Estimates for ideal, clean interfaces

Within ML-r2SCAN+rVV10, P-6m2 NbN(10-10) on Pnma PdSi(011) is found to have a work of separation of 1.6 J/m².
Within ML-r2SCAN+rVV10, Fm-3m ZrO2(110) on Fm-3m RbF(100) is found to have a work of separation of 0.7 J/m².
Within ML-r2SCAN+rVV10, a Bi2Ir2O7(111)/Al(111) junction is found to have a work of separation of 3.1 J/m².
a tetragonal ZrO2(001)/Co3O4(100) junction was studied in ML-r2SCAN+rVV10, where its work of separation equals 2.4 J/m².
Within ML-r2SCAN+rVV10, the monoclinic tungsten trioxide-type WO3(001)–Hf(0001) interface (remark: this method failed a lab check: a work of adhesion's change between two substrates) is found to have a work of separation of 3.2 J/m².
a TiTc(110)/NbAu2(10-10) junction was studied in ML-r2SCAN+rVV10, where its work of separation equals 4.7 J/m².
Within ML-r2SCAN+rVV10, a TlErS2(0001)/CuCl(111)A junction is found to have a work of separation of 0.3 J/m².
an Au(111)/cubic BN(111)B junction was studied in ML-r2SCAN+rVV10 (remark: this method failed a lab check: work of separation), where its work of separation equals 1.5 J/m².
Within ML-r2SCAN+rVV10, a Bi2Te2Se(0001)/HfSe3(10-1) junction is found to have a work of separation of 0.3 J/m².
Within ML-r2SCAN+rVV10, a Cr(100)/CaTi2O4(001) junction is found to have a work of separation of 2.1 J/m².
Within ML-r2SCAN+rVV10, the Al2O3(100) (β-gallia type)–Cu(111) interface (remark: this method failed a lab check: a work of adhesion's change between two substrates) is found to have a work of separation of 0.5 J/m².
Within ML-r2SCAN+rVV10, a BaNbO3(111)/HfH2(101) junction is found to have a work of separation of 1.9 J/m².
Within ML-r2SCAN+rVV10, a hexagonal NbN(10-10)/TeO3(11-20) junction (remark: this method failed a lab check: work of separation) is found to have a work of separation of 2.9 J/m².
Within ML-r2SCAN+rVV10, a Ta(111)/rhombohedral InSe(0001) junction (remark: this method failed a lab check: work of separation) is found to have a work of separation of 2.1 J/m².
Fm-3m ZrC(100) on Pm-3m LaSn3(100) was studied in ML-r2SCAN+rVV10, where its work of separation equals 2.2 J/m².
a Ti2N(110)/NiAl(110) junction was studied in ML-r2SCAN+rVV10, where its work of separation equals 3.4 J/m².
a LaRu2(110)/ZrSi(010) junction was studied in ML-r2SCAN+rVV10, where its work of separation equals 3.5 J/m².
a GaP(110)/KF(100) junction was studied in ML-r2SCAN+rVV10, where its work of separation equals 0.3 J/m².
Within ML-r2SCAN+rVV10, Fm-3m Li3Sb(110) on Fm-3m RbF(100) is found to have a work of separation of 0.4 J/m².
a fcc Co(110)/Ge2ON2(010) junction was studied in ML-r2SCAN+rVV10 (remark: this method failed a lab check: work of separation), where its work of separation equals 2.5 J/m².
Within ML-r2SCAN+rVV10, a BaB2Se6(001)/ZnSiAs2(110) junction is found to have a work of separation of 0.3 J/m².
Within ML-r2SCAN+rVV10, a TaNi2(001)/Zr2Si(001) junction is found to have a work of separation of 4.2 J/m².
Within ML-r2SCAN+rVV10, an AlSb(110)/Th2N2Te(103) junction is found to have a work of separation of 1 J/m².
Within ML-r2SCAN+rVV10, a Ti2N(111)/Co2MnGa(110) junction is found to have a work of separation of 4 J/m².